These calculated values have been blurred a little, so none is exact

silicon, nearest-neighbour configuration of a single Au atom replacing Si and the Bi_Si substitutional defect | approximate HSE06 | energy lowering upon pairing, Au_Si(-1) + Bi_Si(+1) → Au_Si–Bi_Si(0): 0.49 eV
4H-SiC, Cl_C-P_C complex | approximate HSE06 | transition level for +1/0 relative to the VBM: 2.82 eV